Neural-network predictions:

With ML-HSE06+SOC, we obtain for the Hg0.1875Mg0.8125S0.4375Se0.1875Te0.375/Hg0.6875Zn0.3125Se0.0625Te0.9375 interface on a (001) GaSb substrate (remark: this method failed a lab check) a conduction band step from Hg0.1875Mg0.8125S0.4375Se0.1875Te0.375 to Hg0.6875Zn0.3125Se0.0625Te0.9375 of -0.70 eV.
Calculations on the Ge/In0.8125Al0.1875As0.0625P0.9375 interface on a (110) In0.3125Al0.6875As substrate with ML-HSE06+SOC (remark: this method failed a lab check) yield a conduction band step from Ge to In0.8125Al0.1875As0.0625P0.9375 of 0.43 eV.
Calculations on the GaSb/ZnSe1−xTex (x = 0.1875) interface on a (001) In0.25Al0.75Sb substrate with ML-HSE06+SOC (remark: this method failed a lab check) yield a conduction band step from GaSb to ZnSe0.8125Te0.1875 of -0.14 eV.
With ML-HSE06+SOC, we obtain for the In0.0625Al0.75Ga0.1875As0.5625P0.4375/AlAs interface on a (001) In0.25Ga0.75As substrate (remark: this method failed a lab check) a conduction band step from In0.0625Al0.75Ga0.1875As0.5625P0.4375 to AlAs of 0.08 eV.
With ML-HSE06+SOC, we obtain for the InxGa1−xAs (x = 0.9375)/AlxGa1−xSb (x = 0.375) interface on a (001) InP substrate (remark: this method failed a lab check) a conduction band step from In0.9375Ga0.0625As to Al0.375Ga0.625Sb of 1.08 eV.
Calculations on In0.3125Ga0.6875As/InAs0.9375P0.0625 on GaAs(001) with ML-HSE06+SOC (remark: this method failed a lab check) yield a conduction band step from In0.3125Ga0.6875As to InAs0.9375P0.0625 of -0.28 eV.
Calculations on the Si1−xGex (x = 0.4375)/Si1−xGex (x = 0.5625) interface on a (110) Ge substrate with ML-HSE06+SOC (remark: this method failed a lab check) yield a conduction band step from Si0.5625Ge0.4375 to Si0.4375Ge0.5625 of 0.07 eV.
Calculations on the AlxGa1−xP (x = 0.9375)/GaP interface on a (001) ZnSe substrate with ML-HSE06+SOC (remark: this method failed a lab check) yield a conduction band step from Al0.9375Ga0.0625P to GaP of 0.33 eV.
With ML-HSE06+SOC, we obtain for the InxAl1−xAs (x = 0.1875)/ZnSe1−xTex (x = 0.625) interface on a (001) GaP substrate (remark: this method failed a lab check) a conduction band step from In0.1875Al0.8125As to ZnSe0.375Te0.625 of 0.31 eV.
Calculations on GaAs/In0.75Ga0.25As0.3125P0.6875 on InP(001) with ML-HSE06+SOC (remark: this method failed a lab check) yield a conduction band step from GaAs to In0.75Ga0.25As0.3125P0.6875 of -0.01 eV.
With ML-HSE06+SOC, we obtain for the GaAs/InxAl1−xN (x = 0.125) interface on a (0001) AlN substrate (remark: this method failed a lab check) a conduction band step from GaAs to In0.125Al0.875N of 0.49 eV.
With ML-HSE06+SOC, we obtain for the Si1−xGex (x = 0.9375)/AlxGa1−xAs (x = 0.8125) interface on a (001) GaAs substrate (remark: this method failed a lab check) a conduction band step from Si0.0625Ge0.9375 to Al0.8125Ga0.1875As of 0.08 eV.
With ML-HSE06+SOC, we obtain for the InxAl1−xP (x = 0.125)/GaAs1−xPx (x = 0.625) interface on a (001) InP substrate (remark: this method failed a lab check) a conduction band step from In0.125Al0.875P to GaAs0.375P0.625 of 0.10 eV.
Calculations on Zn0.375Cd0.625S0.0625Se0.9375/In0.4375Al0.5625As on InP(001) with ML-HSE06+SOC (remark: this method failed a lab check) yield a conduction band step from Zn0.375Cd0.625S0.0625Se0.9375 to In0.4375Al0.5625As of 0.50 eV.
With ML-HSE06+SOC, we obtain for the MgSe/In0.375Al0.625As0.625P0.375 interface on a (110) InP substrate (remark: this method failed a lab check) a conduction band step from MgSe to In0.375Al0.625As0.625P0.375 of -0.22 eV.
With ML-HSE06+SOC, we obtain for the GaSb/InxGa1−xSb (x = 0.0625) interface on a (001) GaSb substrate (remark: this method failed a lab check) a conduction band step from GaSb to In0.0625Ga0.9375Sb of -0.06 eV.